Rough figures, taken from calculations and perturbed at random

With approximate HSE06, we obtain for the Al-Al pair (Al_Hf–Al_Hf) in HfO₂ (Pca2₁, orthorhombic) (remark: the host may rearrange around Al_Hf–Al_Hf(0)) a transition level below conduction band (0/-2) of 3.98 eV.

Calculations on the Ta-C pair (Ta_Hf–C_O) in ordered Hf₀.₅Zr₀.₅O₂ (Pc, monoclinic) (chemically ordered alloy) with approximate HSE06 (remark: the host may rearrange around C_O–Ta_Hf(+7); C_O–Ta_Hf(+7) may not be converged; the host may rearrange around C_O(+6); C_O(+6) may not be converged) yield a binding energy (positive if they attract) (C_O(+6) + Ta_Hf(+1) → C_O–Ta_Hf(+7)) of -0.63 eV.

Calculations on the O-Ti pair (Oᵢ–Ti_Ga) in beta-Ga₂O₃ with approximate HSE06 yield a binding energy (positive if they attract) (Ti_Ga(+1) + O_i(-2) → Ti_Ga–O_i(-1)) of 1.98 eV.

Calculations on Zr on Si's site next to interstitial F in alpha-quartz SiO2 (P3221) with approximate HSE06 (remark: Zr_Si–F_i can rearrange into a lower defect; F_i can rearrange into a lower defect) yield a binding energy (positive if they attract) (Zr_Si(0) + F_i(0) → Zr_Si–F_i(0)) of 0.98 eV.